Surrogate-model predictions

With ML-HSE06, we obtain for the Al_Hf-Mn_i complex in monoclinic HfO2 a defect-pair binding energy for Al_Hf(-1) + Mn_i(0) → Al_Hf–Mn_i(-1) of 0.75 eV.
Calculations on substitutional Ti on the Ga sublattice paired with a H atom at an interstitial site in α-GaN with ML-estimated HSE06 yield a complex binding energy with E_F at the conduction band's bottom of 0.96 eV.
Calculations on Cu substituting C and migrating via a C vacancy with charge +1 in SiC (3C) with ML-predicted HSE06 yield a migration enthalpy of 4.87 eV.
With ML-HSE06, we obtain for Mg on Al's site next to Mg on Al's site in α-Al2O3 (R-3c) (remark: shallow levels aren't counted) an energy of the +1/0 transition above the valence band top of 0.33 eV.
With ML-HSE06, we obtain for the Sn_Al-V_Al pair in wurtzite AlN (P63mc) (remark: shallow levels aren't counted) an energy of the -1/-2 transition below the conduction band bottom of 3.2 eV.